Estimated by a model fitted to DFT

Crystal	Theory	Remark	Work of separation W_sep [J/m²]
film of RbSmSe2(10-14) (R-3m) on RbDyO2(10-14) (R-3m)	surrogate r²SCAN+rVV10	-	0.6
Pm-3m TiRe(100) on P4/nmm TaMoN(001)	surrogate r²SCAN+rVV10	-	5.5
film of Ca4P2O(101) (I4/mmm) on RbLaSe2(0001) (R-3m)	surrogate r²SCAN+rVV10	-	0.7
film of CaMoO4(001) (I41/a) on Cs2SnCl6(100) (Fm-3m)	surrogate r²SCAN+rVV10	-	0.2
P63/mmc NiAs(10-10) on R-3m RbLuSe2(10-14)	surrogate r²SCAN+rVV10	this method failed a lab check: work of separation	0.5
Cmcm Zr3AlN(010) on C2/m Nb2Se(100)	surrogate r²SCAN+rVV10	-	3.3
film of ZrSe3(001) (P21/m) on Sb2Te3(0001) (R-3m)	surrogate r²SCAN+rVV10	-	0.3
film of GeO2(100) (P42/mnm) on PrOCl(001) (P4/nmm)	surrogate r²SCAN+rVV10	-	0.3
P4/nmm CuMnAs(001) on P-6m2 ZrTe(10-10)	surrogate r²SCAN+rVV10	-	1.5
film of HfC(100) (Fm-3m) on Ba3In2O6(001) (I4/mmm)	surrogate r²SCAN+rVV10	this method failed a lab check: work of separation	1
Li(110) coating on fluorite-structured CaF2(110)	surrogate r²SCAN+rVV10	this method failed a lab check: a work of adhesion's change between two substrates	0.8
film of TaNi3(100) (Pmmn) on PtCoO2(0001) (R-3m)	surrogate r²SCAN+rVV10	-	6.2
film of SrPd2(110) (Fd-3m) on Hf3AlN(001) (Cmcm)	surrogate r²SCAN+rVV10	-	3.1
film of Ti3Ge(110) (I-4) on CuPN2(110) (I-42d)	surrogate r²SCAN+rVV10	this method failed a lab check: work of separation	3.1
film of TmAu(110) (Pm-3m) on Ag2BaSnS4(001) (I222)	surrogate r²SCAN+rVV10	this method failed a lab check: work of separation	1.8
film of Rh(111) (Fm-3m) on AgScO2(01-12) (R-3m)	surrogate r²SCAN+rVV10	this method failed a lab check: work of separation	1.6